Read every value below as a machine-learned estimate of what the stated method would give, not as a calculation or measurement. Some random noise has been added.

Result for substitutional As on the Se site adjacent to a Fe interstitial in ZnSe, ML-predicted hybrid DFT (HSE06) level, complex binding energy (positive means attraction) for neutral pair from neutral constituents: 2.5 eV.
Property: binding energy for neutral defects (> 0 is attractive); system: Te on O's site next to interstitial Zr in cubic Sc2O3 (Ia-3); ML-predicted hybrid DFT (HSE06) value: about 0.8 eV.
ML-predicted hybrid DFT (HSE06) predicts the binding energy (energy cost of separating the pair) for neutral pair from neutral constituents for interstitial W neighboring Si replacing O (Wᵢ–Si_O) in rutile GeO₂ to be 3.2 eV.
At the ML-predicted hybrid DFT (HSE06) level, the binding energy (separated minus paired, all defects neutral) for one Fe atom adsorbed on the sheet directly beside the Ti-on-Mo substitution in monolayer MoSe$_2$ is 2.06 eV.
Here the binding energy E_b (> 0 is attractive) for neutral defects for a nearest-neighbor As_Se–C_Zn pair in cubic ZnSe is given by ML-predicted hybrid DFT (HSE06) as about 2.6 eV.
Q: What is the ML-predicted hybrid DFT (HSE06) pairing energy for neutral pair from neutral constituents (energy released on pairing) for a defect pair of a magnesium substitutional on copper and a bismuth substitutional on oxygen in Cu2O (Pn-3m)? A: about 0.6 eV.
ML-predicted hybrid DFT (HSE06) pairing energy (neutral defects, isolated defects minus complex) for the P_C-Ta_i associate in 4H-SiC (P6_3mc): 1.07 eV.
ML-predicted hybrid DFT (HSE06) | P on Zn's site next to interstitial F in zinc-blende ZnSe (F-43m) | binding energy (positive if they attract) (between neutral defects) | 2.7 eV
Within the ML-predicted hybrid DFT (HSE06) approximation, the binding energy for the first-neighbour pair formed by one Al atom adsorbed on the sheet and H substituting for Mo in monolayer MoTe$_2$ (remark: all defects neutral) takes the value about 3.6 eV.
Applied to interstitial Al next to interstitial Mn in rhombohedral LaAlO3 (R-3c), ML-predicted hybrid DFT (HSE06) gives the association energy for neutral defects (energy released on pairing) as 1.5 eV.
The short answer is that the ML-predicted hybrid DFT (HSE06) binding energy of the complex (neutral defects, positive means attraction) for a Ga dopant on an Al site complexed with a Re dopant on an Al site (Ga_Al–Re_Al) in θ-aluminium oxide (C2/m, monoclinic) is 0.8 eV.
The ML-predicted hybrid DFT (HSE06) prediction for the pairing energy (energy cost of separating the pair) for neutral pair from neutral constituents of B on Zn's site next to interstitial Hf in InGaZnO4 (P2/m, an ordered alloy) is about 0.50 eV.
With the ML-predicted hybrid DFT (HSE06) functional, the binding energy (positive if they attract) (between neutral defects) for a Cr–Bi defect pair (Cr_i–Bi_O) in bixbyite indium sesquioxide works out to 1.2 eV.
[ML-predicted hybrid DFT (HSE06)] The association energy (neutral defects, > 0 is attractive) for a defect pair of P at the Ca position and a H interstitial in CaF2 (calcium difluoride) (No. 225) is about 2.0 eV.
Based on ML-predicted hybrid DFT (HSE06), the binding energy (positive if they attract) (between neutral defects) for a complex of Ni in an interstitial position and a substitutional F impurity at the N site ($\mathrm{Ni_{i}}$–$\mathrm{F_{N}}$) in h-boron nitride (P6$_{3}$/mmc) is estimated at 3.8 eV.
